Estimated by a model fitted to DFT

{"formula": "orthorhombic BaPd(010) on a hexagonal CuS(0001) substrate", "xc": "surrogate r2SCAN+rVV10", "interface separation energy [J/m2]": 1.7}